Compound; Symmetry; Functional; Volume [Å³ per atom]
Sn7Se12S2; Ibam; ML-HSE06; 27.0